Compound, Symmetry, System, Method, Remark, Result
Y3CrO6, R-3, -, ML-DFT-r2SCAN, -, compression modulus 162 GPa
AlGaSb2(001) contacted by WRh3, -, -, ML-r2SCAN with HSE06 band edges, this method failed a lab check, n-type barrier height 0.6 eV
crystalline Nb3MoN4 on amorphous ZrO2, -, -, ML-DFT-r2SCAN, a learned potential made the glass, ideal work of separation with unrelaxed surfaces 2.3 J/m2
Ca4InGeW2Se12, P-1, -, ML-PBEsol+U, without LO-TO splitting, highest Γ-point phonon frequency 284 cm⁻¹
junction between In0.4375Ga0.5625As0.5625P0.4375 and zinc selenide grown on Zn0.5625Cd0.4375S(001), -, -, ML-HSE06 + spin-orbit coupling, this method failed a lab check, conduction band offset of the second layer with respect to the first layer 0.2 eV
triclinic La2CeMg2Ni4O11, "P-1, no. 2", cerium monovacancy, ML-DFT-HSE06, further charges may be stable, (+/0) CTL above the VBM 0.5 eV
Cmcm TiSi2(010) on Cmce P(010), -, -, ML-r2SCAN+rVV10 with HSE06 band edges, this method failed a lab check, n-type barrier height 0.3 eV
Tl2Pd3S4, Fmmm, interstitial H, "an ML model of the study of a defect (r2SCAN, against HSE06's band edges, with one trapped carrier's self-interaction removed)", further charges may be stable, defect formation energy at mid-gap under the most favorable growth conditions 1.1 eV
monolayer Bi2Se3 on CuZn(110), -, -, ML-r2SCAN+rVV10, -, work of separation without relaxation 1.0 J/m2
amorphous Mg0.9Al0.1O1.05 on InAs, -, -, ML-r2SCAN with hybrid band edges, a learned potential made the glass; this method failed a lab check, conduction band offset (insulator minus the semiconductor) 2.9 eV
hexagonal MnRh3As2, "P63/mmc, no. 194", (0001) facet, ML-DFT-r2SCAN, -, surface energy per unit area 1.2 J/m2
orthorhombic TiV2O7, "Pbca, no. 61", "(211) facet, from the bulk band edges", ML-r2SCAN+U, -, ionization potential (IP) 9.2 eV
Ba0.5Sr0.5Zr0.25Ti0.75O3/BiAlO3 on SrTiO3(001), -, -, an ML model of a dielectric-dependent hybrid + spin-orbit coupling, this method failed a lab check, conduction band offset of the second layer with respect to the first layer -0.2 eV
trigonal GaGeS3, "P-31m, no. 162", -, ML-DFT-r2SCAN, -, compression modulus 30 GPa
rhombohedral Ca2Hf7O16, "R-3, no. 148", niobium dopant on a hafnium site, ML-DFT-HSE06, further charges may be stable, (+/0) CTL above the VBM 4.0 eV
tetragonal Zr2AgZn2, "P4/mbm, no. 127", -, ML-DFT-r2SCAN, -, intrinsic resistivity at 300 K 77 μΩ·cm